Estimated by a model fitted to DFT

Formula & Method & Interface separation energy [J m-2] \\
\hline
PbSe(100) grown on Cu$_{2}$CdGeTe$_{4}$(001) & ML-estimated r²SCAN+rVV10 & 0.51 \\